Surrogate-model predictions

* cubic YIr2 (110)/pyrochlore Bi2Ru2O7 (110): surrogate r2SCAN+rVV10 separation work 3.59 J/m^2
* cubic Fe (110)/tetragonal Mo5Ge3 (110): surrogate r2SCAN+rVV10 separation work 4.18 J/m^2
* α-W (100)/ε-Ni3N (0001): surrogate r2SCAN+rVV10 separation work 5.29 J/m^2
* Pnnm FeAs2(101) on P3121 BaZnO2(01-12): surrogate r2SCAN+rVV10 separation work 1.3 J/m^2
* I-42d CuBS2(101) on Pm-3m TlBr(100): surrogate r2SCAN+rVV10 separation work 0.41 J/m^2
* Pm-3m NdZn(111) on I4/mmm Ca4As2O(101): surrogate r2SCAN+rVV10 (remark: this method failed a lab check: work of separation) separation work 1.45 J/m^2
* orthorhombic NiGe (101)/hexagonal LiPd (10-10): surrogate r2SCAN+rVV10 separation work 3.02 J/m^2
* CoAl (110)/rutile-structured TiO2 (110) interface: surrogate r2SCAN+rVV10 (remark: this method failed a lab check: a work of adhesion's change between two substrates) ideal work of separation (W_sep) 1.31 J/m^2